Formula & Symmetry & Theory & Remark & Estimated band gap with SOC [eV] \\
\hline
monoclinic BaIn6 & Cm & ML-r2SCAN & - & 0.00 \\
orthorhombic Hf2ZrRhAu2Al3 & Amm2 & ML-r2SCAN & - & 0.00 \\
hexagonal LiHf2Zr3 & P-62m & ML-r2SCAN & - & 0.00 \\
La2SiO5 & P21/c & ML-GW (G0W0@r2SCAN) & - & 7.10 \\
monoclinic Ti3BiCd2O6 & C2/m & ML-HSE06 & - & 0.04 \\
cubic BaSrBiFeO6 & F-43m & ML-r2SCAN+U & - & 0.42 \\
cubic Na3TbO3 & Pm-3m & ML-HSE06 & 4f levels left out & 2.81 \\
orthorhombic InLiB & Fdd2 & ML-r2SCAN & - & 0.00 \\
monoclinic BeTa3Ir6 & P21/m & ML-r2SCAN & - & 0.00 \\
monoclinic Lu2Ti4O11 & C2/c & ML-HSE06 & - & 4.85 \\
RbAu2As & Cmcm & ML-HSE06 & - & 1.28 \\
monoclinic Mg3Rh2 & C2/m & ML-r2SCAN & - & 0.00 \\
Ti4CSn & P212121 & ML-r2SCAN & - & 0.00 \\
C4H12N2O13Mg2 & P-1 & ML-HSE06 & - & 5.29 \\
Sc4MnAu2La & P4/mmm & ML-r2SCAN & - & 0.00 \\
cubic Cs2LiLuCl6 & Fm-3m & ML-GW (G0W0@r2SCAN) & - & 8.15 \\